Estimates for ideal, clean interfaces

hexagonal Ru(10$\bar{1}$0) on top of cubic YAg(110) / estimated r2SCAN+rVV10 / work of separation (WoS): 3.7 J m⁻²